Rough figures, taken from calculations and perturbed at random

approximate HSE06 predicts that the (Al_Si + V_O) complex in hafnon (HfSiO4) has a (2+/+) CTL below the CBM of 7.06 eV.